ordered Hf₀.₈₇₅Zr₀.₁₂₅F₂ (space group Amm2) by ML-r2SCAN+rVV10 => elastic modulus c13 59 GPa
ordered Cu₂MgSn₀.₁₂₅Si₀.₈₇₅Se₃S (space group Cm) by ML-r2SCANh => estimated fundamental gap including spin–orbit effects 1.8 eV
C₃H₅TlO₄ (space group P2₁/c) by ML-r2SCAN+rVV10 => linear pressure coefficient of E_g -41 meV/GPa
Ag₂AlSb₃H₁₈ (space group P1) by ML-r²SCAN => highest polar LO phonon frequency 2415 cm^-1
LiScGeS4 (space group Pnma), Li on Sc's site, in the growth that favours it most by ML-r2SCAN+rVV10 with HSE06 band edges (remark: further charges may be stable) => ΔE_f(q = +2) with the Fermi energy at the VBM 0.8 eV
PtLaBa₂ (space group P4/nmm) by ML-r²SCAN => luminous transmittance of a 10 nm thick film 52 %
CrCsP₂Se₇ (space group C2) by ML-r2SCAN shifted to the HSE06 gap => estimated offset of the absorption onset above the band gap 0.12 eV
Ir₈Rh₂Mn (space group C2/m) by ML-r²SCAN => R at λ = 450 nm 72 %
MgBaPF (space group P4/nmm) by ML-r2SCAN+rVV10 => c-axis electron effective mass 1.4 mₑ
YSi2 (space group Cmcm) by ML-r²SCAN (remark: probably metallic, and in good metals electrons carry most of the heat) => amorphous limit of the lattice thermal conductivity 1.0 W/m-K
Sr₂CuY₂ (space group C2/m) by ML-r²SCAN => luminous transmittance of a 10 nm thick film 41 %
cubic GaP(110)/cubic SnTe(100) heterojunction by ML-r2SCAN+rVV10 with HSE06 band edges => conduction-band offset (GaP minus SnTe) 0.9 eV